Surrogate-model predictions

With surrogate r2SCAN+rVV10, we obtain for the WSi2(001) [I4/mmm]/MnIr(112) [P4/mmm] interface an ideal work of separation of 4.11 J m⁻².
With surrogate r2SCAN+rVV10, we obtain for Pm-3m MgAg(110) on Ibam Ti6Ge5(011) an ideal work of separation of 1.91 J m⁻².
Calculations on the TaN(10-10) [P-6m2]/Cu2SnTe3(010) [Imm2] interface with surrogate r2SCAN+rVV10 yield an ideal work of separation of 0.51 J m⁻².
With surrogate r2SCAN+rVV10, we obtain for the C(0001) [P63/mmc]/Be(10-10) [P63/mmc] interface an ideal work of separation of 0.36 J m⁻².
With surrogate r2SCAN+rVV10, we obtain for the TmIn3(100) [Pm-3m]/TbAs(100) [Fm-3m] interface an ideal work of separation of 1.4 J m⁻².
Calculations on the SnO2(101) [P42/mnm]/Al4CO4(010) [Cmc21] interface with surrogate r2SCAN+rVV10 yield an ideal work of separation of 2.23 J m⁻².
Calculations on the ScSe(100) [Fm-3m]/CuSe2(101) [Pnnm] interface with surrogate r2SCAN+rVV10 yield an ideal work of separation of 1.92 J m⁻².
Calculations on I23 Bi12GeO20(100) on R-3c GaF3(01-12) with surrogate r2SCAN+rVV10 yield an ideal work of separation of 1.17 J m⁻².
With surrogate r2SCAN+rVV10, we obtain for the Bi(01-12) [R-3m]/Zr(10-10) [P63/mmc] interface an ideal work of separation of 2.54 J m⁻².
With surrogate r2SCAN+rVV10, we obtain for the interface between Os(0001) and SnO2-terminated BaSnO3(001) (cubic perovskite type) (remark: this method failed a lab check: a work of adhesion's change between two substrates) an ideal work of separation of 2.29 J m⁻².
With surrogate r2SCAN+rVV10, we obtain for the Ti4O5(001) [I4/m]/TiW(110) [Fd-3m] [bcc (110)] interface an ideal work of separation of 3.15 J m⁻².
With surrogate r2SCAN+rVV10, we obtain for the Ca(111) [Fm-3m]/NdOCl(001) [P4/nmm] interface (remark: this method failed a lab check: work of separation) an ideal work of separation of 0.56 J m⁻².
With surrogate r2SCAN+rVV10, we obtain for the ZnSb2O6(100) [P42/mnm]/ZrSiO4(110) [I41/amd] interface an ideal work of separation of 1.81 J m⁻².
Calculations on the Ag(110) [Fm-3m]/BaTiO3(010) [Amm2] interface with surrogate r2SCAN+rVV10 (remark: this method failed a lab check: work of separation) yield an ideal work of separation of 0.9 J m⁻².
With surrogate r2SCAN+rVV10, we obtain for Pnma HfSi(210) on P4/mmm Ca3BN3(110) (remark: this method failed a lab check: work of separation) an ideal work of separation of 1.35 J m⁻².
Calculations on the YGa2(0001) [P6/mmm]/LaPb3(100) [Pm-3m] interface with surrogate r2SCAN+rVV10 yield an ideal work of separation of 2.18 J m⁻².
With surrogate r2SCAN+rVV10, we obtain for the Y2C(10-14) [R-3m]/SrCO3(101) [Pnma] interface (remark: this method failed a lab check: work of separation) an ideal work of separation of 0.87 J m⁻².
With surrogate r2SCAN+rVV10, we obtain for the VB2(10-12) [P6/mmm]/BN(100) [F-43m] interface (remark: this method failed a lab check: work of separation) an ideal work of separation of 3.2 J m⁻².
Calculations on the Pt2Si(100) [I4/mmm]/ZnGa2O4(100) [Fd-3m] interface with surrogate r2SCAN+rVV10 (remark: this method failed a lab check: work of separation) yield an ideal work of separation of 1.66 J m⁻².
With surrogate r2SCAN+rVV10, we obtain for Pnma Sb2Se3(101) on F-43m ZnS(110) an ideal work of separation of 0.28 J m⁻².
Calculations on the ThGe(100) [Fm-3m]/LaMg(100) [Pm-3m] interface with surrogate r2SCAN+rVV10 yield an ideal work of separation of 1.74 J m⁻².
Calculations on the InBi(001) [P4/nmm]/InSe(0001) [P-6m2] interface with surrogate r2SCAN+rVV10 (remark: this method failed a lab check: work of separation) yield an ideal work of separation of 0.24 J m⁻².
Calculations on the Ca(100) [Fm-3m]/ZrPtGe(100) [Pnma] interface with surrogate r2SCAN+rVV10 yield an ideal work of separation of 2.74 J m⁻².
With surrogate r2SCAN+rVV10, we obtain for the interface between CuAu(101) and SrVO3(110) (cubic perovskite type) (remark: this method has passed no lab check, and failed one on pairs that react) an ideal work of separation of 0.87 J m⁻².
With surrogate r2SCAN+rVV10, we obtain for Fm-3m TaN(100) on F-43m AgI(110) (remark: this method failed a lab check: work of separation) an ideal work of separation of 0.78 J m⁻².
Calculations on the TiB2(0001) [P6/mmm]/PtTe2(0001) [P-3m1] interface with surrogate r2SCAN+rVV10 yield an ideal work of separation of 2.6 J m⁻².
With surrogate r2SCAN+rVV10, we obtain for Mo(110) on ZrO2(111) (baddeleyite structure) (remark: this method failed a lab check: a work of adhesion's change between two substrates) an ideal work of separation of 1.8 J m⁻².
Calculations on the Ir(100) [Fm-3m]/Sr4As2O(101) [I4/mmm] interface with surrogate r2SCAN+rVV10 (remark: this method failed a lab check: work of separation) yield an ideal work of separation of 2.46 J m⁻².
Calculations on the Cu(110) [Fm-3m]/ScAuSn(110) [F-43m] interface with surrogate r2SCAN+rVV10 (remark: this method failed a lab check: work of separation) yield an ideal work of separation of 2.8 J m⁻².
With surrogate r2SCAN+rVV10, we obtain for the Pt(100) [Fm-3m]/PtTe(0001) [R-3m] interface an ideal work of separation of 2.32 J m⁻².
With surrogate r2SCAN+rVV10, we obtain for Fd-3m LaNi2(110) on I-42d CuInSe2(101) (remark: this method failed a lab check: work of separation) an ideal work of separation of 2.25 J m⁻².
With surrogate r2SCAN+rVV10, we obtain for the RuAl(110) [Pm-3m]/KNO3(11-20) [R3m] interface (remark: this method failed a lab check: work of separation) an ideal work of separation of 0.89 J m⁻².